Machine-learning estimates, not calculations

With ML-estimated HSE06 hybrid DFT, we obtain for Mg on Si's site next to interstitial O in alpha-quartz SiO2 in P3221 a binding energy E_b for Mg_Si (q = -2) + O_i (q = -2) ⇌ (Mg_Si-O_i) (q = -4) (positive = bound) of -2.44 eV.
With ML-predicted HSE06 hybrid DFT, we obtain for the (Ta_Sn–P_Sn) defect complex in α-SnO in P4/nmm a binding energy E_b for P_Sn (q = +1) + Ta_Sn (q = +1) ⇌ (P_Sn-Ta_Sn) (q = +2) (positive = bound) of -0.01 eV.